Estimated by a model fitted to DFT

We ran estimated HSE06 on a gallium–silicon defect pair (Ga_O–Si_Zn) in wurtzite ZnO in P6_3mc and found that its E_bind (positive = bound) for Fermi energy at the conduction band edge is 1.75 eV.
When a tungsten–carbon defect pair (W_Hf–C_i) in ferroelectric orthorhombic HfO2 is calculated with estimated HSE06, the E_bind (positive = bound) for W_Hf^•• + C_i^•• ⇌ (W_Hf–C_i)^•••• is 0.83 eV.
We ran ML-r²SCAN on diffusion of the Ta_Al-V_Al complex in zinc-blende AlAs (1- charge state) and found that its migration barrier is 1.99 eV.
When an arsenic–gallium defect pair (As_Ti–Ga_O) in anatase (TiO2) is calculated with surrogate HSE06, the E_bind (positive = bound) for As_Ti^× + Ga_O′ ⇌ (As_Ti–Ga_O)′ is 1.1 eV.
When a gallium–lanthanum defect pair (Ga_Al–La_Al) in corundum (Al2O3) is calculated with ML-predicted HSE06, the E_bind (positive = bound) for Ga_Al^× + La_Al^× ⇌ (Ga_Al–La_Al)^× is 0.1 eV.
When a sodium–silicon defect pair (Na_i–Si_i) in α-quartz SiO2 is calculated with ML-HSE06 (remark: shallow levels aren't counted), the (+1/0) charge transition level above the VBM is 4.97 eV.
We ran ML-estimated r²SCAN on diffusion of the Cl_N-V_N complex in hexagonal BN (3+ charge state) and found that its migration barrier is 4.17 eV.
When interstitial scandium diffusion in orthorhombic YF3 (1+ charge state) is calculated with ML-r²SCAN, the migration barrier is 1.26 eV.
When a magnesium–molybdenum defect pair (Mg_Al–Mo_Al) in wurtzite AlN in P6_3mc is calculated with ML-HSE06 (remark: shallow levels aren't counted), the (+2/+1) charge transition level above the VBM is 1.44 eV.
When diffusion of the In_Si-V_Si complex in 3C-SiC (1+ charge state) is calculated with ML-estimated r²SCAN, the migration barrier is 7.05 eV.
When a cadmium–antimony defect pair (Cd_Ge–Sb_Ge) in rutile GeO2 in P4_2/mnm is calculated with ML-estimated HSE06, the E_bind (positive = bound) for Cd_Ge′′ + Sb_Ge^• ⇌ (Cd_Ge–Sb_Ge)′ is 0.87 eV.
We ran ML-HSE06 on a gallium–indium defect pair (Ga_O–In_Mg) in Mg1 O1 in Fm-3m (remark: shallow levels aren't counted) and found that its (0/-1) charge transition level above the VBM is 6.34 eV.